Surrogate-model predictions for materials that may not exist (not simulated directly):

At the ML-HSE06 + spin-orbit coupling level, gallium nitride/In0.1875Al0.5Ga0.3125N, coherently strained to (0001)-oriented Al0.1875Ga0.8125N (remark: this method failed a lab check) shows a conduction-band offset (second layer minus the first layer) of -0.01 eV.
According to ML-HSE06 + spin-orbit coupling, GaAs0.1875Sb0.8125/In0.25Ga0.75As0.25Sb0.75 on InP0.9375Sb0.0625(110) (remark: this method failed a lab check) has a conduction-band offset (second layer minus the first layer) of -0.15 eV.
According to ML-HSE06 + spin-orbit coupling, AlAsSb (Sb content 56.25%)/In0.4375Al0.375Ga0.1875As, coherently strained to (001)-oriented In0.25Ga0.75As (remark: this method failed a lab check) has a conduction-band offset (second layer minus the first layer) of -0.30 eV.
According to ML-HSE06 + spin-orbit coupling, GaAs0.9375Sb0.0625/InAs0.25P0.75 on GaAs(001) (remark: this method failed a lab check) has a conduction-band offset (second layer minus the first layer) of -0.20 eV.
According to ML-HSE06 + spin-orbit coupling, InGaAs (In content 62.5%)/germanium, coherently strained to (001)-oriented In0.6875Al0.3125P (remark: this method failed a lab check) has a conduction-band offset (second layer minus the first layer) of 0.31 eV.
At the ML-HSE06 + spin-orbit coupling level, silicon/Hg0.3125Zn0.6875S0.75Te0.25, coherently strained to (001)-oriented Si (remark: this method failed a lab check) shows a conduction-band offset (second layer minus the first layer) of -0.08 eV.
At the ML-HSE06 + spin-orbit coupling level, In0.5Ga0.5As/In0.5Al0.5As0.5Sb0.5 on InP(001) (remark: this method failed a lab check) shows a conduction-band offset (second layer minus the first layer) of 0.78 eV.
According to ML-HSE06 + spin-orbit coupling, Zn0.5625Cd0.4375Se/Cd0.875Mg0.125S on InP(110) (remark: this method failed a lab check) has a conduction-band offset (second layer minus the first layer) of -0.08 eV.
According to ML-HSE06 + spin-orbit coupling, AlAsSb (Sb content 31.25%)/In0.125Al0.1875Ga0.6875As, coherently strained to (110)-oriented In0.75Al0.25P (remark: this method failed a lab check) has a conduction-band offset (second layer minus the first layer) of -0.32 eV.
At the ML-HSE06 + spin-orbit coupling level, InAlSb (In content 43.75%)/InGaSb (In content 43.75%), coherently strained to (001)-oriented GaSb (remark: this method failed a lab check) shows a conduction-band offset (second layer minus the first layer) of -0.54 eV.
At the ML-HSE06 + spin-orbit coupling level, InGaAs (In content 87.5%)/In0.5Al0.4375Ga0.0625As, coherently strained to (001)-oriented In0.375Al0.625As (remark: this method failed a lab check) shows a conduction-band offset (second layer minus the first layer) of 0.60 eV.
According to ML-HSE06 + spin-orbit coupling, GaAsSb (Sb content 31.25%)/Zn0.5Mg0.5Se0.8125Te0.1875, coherently strained to (001)-oriented In0.125Al0.875Sb (remark: this method failed a lab check) has a conduction-band offset (second layer minus the first layer) of 0.79 eV.
According to ML-HSE06 + spin-orbit coupling, In0.5625Ga0.4375As/In0.3125Al0.375Ga0.3125As on In0.375Al0.625As(001) (remark: this method failed a lab check) has a conduction-band offset (second layer minus the first layer) of 0.45 eV.
At the ML-HSE06 + spin-orbit coupling level, GaAsSb (Sb content 87.5%)/In0.4375Ga0.5625As0.3125Sb0.6875, coherently strained to (001)-oriented GaSb (remark: this method failed a lab check) shows a conduction-band offset (second layer minus the first layer) of -0.23 eV.
According to ML-HSE06 + spin-orbit coupling, AlAs0.875P0.125/ZnSe on Ge(110) (remark: this method failed a lab check) has a conduction-band offset (second layer minus the first layer) of -0.13 eV.
According to ML-HSE06 + spin-orbit coupling, In0.1875Ga0.8125P0.5Sb0.5/AlGaAs (Al content 18.75%), coherently strained to (001)-oriented GaAs (remark: this method failed a lab check) has a conduction-band offset (second layer minus the first layer) of -0.14 eV.
According to ML-HSE06 + spin-orbit coupling, GaAsSb (Sb content 81.25%)/AlAsSb (Sb content 25%), coherently strained to (001)-oriented GaAs (remark: this method failed a lab check) has a conduction-band offset (second layer minus the first layer) of -0.19 eV.
According to ML-HSE06 + spin-orbit coupling, In0.3125Al0.6875N/Al0.3125Ga0.6875N on Al0.1875Ga0.8125N(0001) (remark: this method failed a lab check) has a conduction-band offset (second layer minus the first layer) of 0.60 eV.
According to ML-HSE06 + spin-orbit coupling, MgSeTe (Te content 12.5%)/CdSSe (Se content 75%), coherently strained to (001)-oriented GaSb (remark: this method failed a lab check) has a conduction-band offset (second layer minus the first layer) of -1.24 eV.
At the ML-HSE06 + spin-orbit coupling level, Mg0.125Cd0.125Zn0.75O/AlGaN (Al content 31.25%), coherently strained to (0001)-oriented ZnO (remark: this method failed a lab check) shows a conduction-band offset (second layer minus the first layer) of 0.81 eV.
According to ML-HSE06 + spin-orbit coupling, InGaAs (In content 31.25%)/In0.25Al0.75As0.1875Sb0.8125, coherently strained to (001)-oriented AlAs0.375Sb0.625 (remark: this method failed a lab check) has a conduction-band offset (second layer minus the first layer) of 1.07 eV.
According to ML-HSE06 + spin-orbit coupling, Al0.25Ga0.75As0.875Sb0.125/gallium arsenide, coherently strained to (001)-oriented InP (remark: this method failed a lab check) has a conduction-band offset (second layer minus the first layer) of -0.20 eV.
According to ML-HSE06 + spin-orbit coupling, indium arsenide/aluminum phosphide, coherently strained to (001)-oriented GaSb (remark: this method failed a lab check) has a conduction-band offset (second layer minus the first layer) of 0.48 eV.
According to ML-HSE06 + spin-orbit coupling, InGaAs (In content 81.25%)/InAsSb (Sb content 31.25%), coherently strained to (001)-oriented In0.1875Al0.8125Sb (remark: this method failed a lab check) has a conduction-band offset (second layer minus the first layer) of 0.12 eV.